Surrogate-model predictions

F-43m BeTe(111)B on P-3m1 MgBr2(0001) / surrogate r2SCAN+rVV10 / work of separation 0.2 J/m²
tetragonal LaOCl(001)/cubic ZnTe(100) / surrogate r2SCAN+rVV10 / work of separation 0.5 J/m²
tetragonal VNi3(112)/hexagonal LaGa2(0001) / surrogate r2SCAN+rVV10 / work of separation 3.8 J/m²
rock-salt ThGe(100)/cubic GaSb(100) / surrogate r2SCAN+rVV10 (remark: this method failed a lab check: work of separation) / work of separation 1.5 J/m²
cubic ZnTe(100)/tetragonal CdSiAs2(101) / surrogate r2SCAN+rVV10 / work of separation 0.5 J/m²
hexagonal TaB2(10-12)/tetragonal HfH2(101) / surrogate r2SCAN+rVV10 / work of separation 3 J/m²
Pm-3m NbO(100) on Fm-3m Ir(100) / surrogate r2SCAN+rVV10 / work of separation 5.8 J/m²
tetragonal MnIr(110)/cubic GaAs(111)B / surrogate r2SCAN+rVV10 (remark: this method failed a lab check: work of separation) / work of separation 2.6 J/m²
fcc Cu(110)/cubic Mo3Ga(111) / surrogate r2SCAN+rVV10 / work of separation 4.2 J/m²
CuAu-type NbIr(100)/orthorhombic perovskite LaCrO3(001) / surrogate r2SCAN+rVV10 (remark: this method failed a lab check: work of separation) / work of separation 3.3 J/m²
tetragonal Mo2N(001)/bct In(001) / surrogate r2SCAN+rVV10 / work of separation 2 J/m²
hexagonal Pt2Si3(0001)/rhombohedral SrSn2As2(0001) / surrogate r2SCAN+rVV10 / work of separation 1.1 J/m²
Pnma Ni2Si(001) on Pnma Sr3SiO(100) / surrogate r2SCAN+rVV10 (remark: this method failed a lab check: work of separation) / work of separation 1.9 J/m²
cubic CoGa(110)/tetragonal BaSrTi2O6(100) [perovskite (110)] / surrogate r2SCAN+rVV10 (remark: this method failed a lab check: work of separation) / work of separation 1.1 J/m²
hexagonal Cd(10-11)/hexagonal La(0001) / surrogate r2SCAN+rVV10 / work of separation 2 J/m²
P63/mmc Co(10-10) on R-3m RbDyO2(10-14) / surrogate r2SCAN+rVV10 (remark: this method failed a lab check: work of separation) / work of separation 1.1 J/m²
rhombohedral Bi3Se4(0001)/hexagonal TaS2(0001) / surrogate r2SCAN+rVV10 / work of separation 0.3 J/m²
tetragonal PtS(101)/orthorhombic Ag2GeO3(001) / surrogate r2SCAN+rVV10 / work of separation 1.5 J/m²
ε-Ni3N(0001)/trigonal ZrTe2(0001) / surrogate r2SCAN+rVV10 / work of separation 1.5 J/m²
cubic TiC(100)/tetragonal MoSi2(001) / surrogate r2SCAN+rVV10 / work of separation 4.4 J/m²
hexagonal HfB2(11-20)/cubic ThN(100) / surrogate r2SCAN+rVV10 / work of separation 3.1 J/m²
P63/mmc NiAs(10-10) on R-3 Ba2BiSbO6(11-20) / surrogate r2SCAN+rVV10 (remark: this method failed a lab check: work of separation) / work of separation 0.8 J/m²
R-3m PdCoO2(0001) on Fm-3m Co2MnGa(110) / surrogate r2SCAN+rVV10 / work of separation 5 J/m²
orthorhombic SrCaSi(100)/cubic CaSe(100) / surrogate r2SCAN+rVV10 / work of separation 0.6 J/m²
Au(111) on MgTiO3(0001) (ilmenite structure) / surrogate r2SCAN+rVV10 (remark: this method failed a lab check: a work of adhesion's change between two substrates) / work of separation 0.8 J/m²
CuPd(110) on top of Li2O(110) (antifluorite type) / surrogate r2SCAN+rVV10 (remark: this method failed a lab check: a work of adhesion's change between two substrates) / work of separation 1.4 J/m²
P-3m1 CaMg2As2(10-11) on P-1 HfZrO4(101) [baddeleyite (-101)] / surrogate r2SCAN+rVV10 / work of separation 1.3 J/m²
Fm-3m Rh(111) on P63/mmc MoTe2(0001) / surrogate r2SCAN+rVV10 (remark: this method failed a lab check: work of separation) / work of separation 1.6 J/m²
pyrochlore La2Sn2O7(100)/hexagonal GaN(11-20) / surrogate r2SCAN+rVV10 / work of separation 1.6 J/m²
Pt(001) on top of BaF2(110) (fluorite type) / surrogate r2SCAN+rVV10 (remark: this method failed a lab check: a work of adhesion's change between two substrates) / work of separation 0.5 J/m²
rhombohedral NaBiO3(0001)/orthorhombic SiSe2(100) / surrogate r2SCAN+rVV10 / work of separation 0.2 J/m²
hexagonal MoTe2(0001)/zircon-type CaCrO4(100) / surrogate r2SCAN+rVV10 / work of separation 0.3 J/m²